Estimates from a network trained on simulations:

At the ML-HSE level, N on O's site in Y2MgO4 [Pnma] (remark: further charges may be stable) shows a (0/-) defect level below the bottom of the conduction band of 3.34 eV.

At the ML-r²SCAN+U level, Fe11O16 [P2/m, no. 10] shows an electron DOS mass mde of 3.4 m0.

At the ML-DD-r²SCANH with spin-orbit coupling level, Li4BaTe3 [P4/mmm, no. 123] shows an offset of the lowest direct gap above the band gap computed with DD-r²SCANH of 0.037 eV.

According to ML-r²SCAN + SOC, Cs6Te2S [I4/mmm, no. 139] has a conduction-band spin-splitting constant α of 0.0000 eV Å.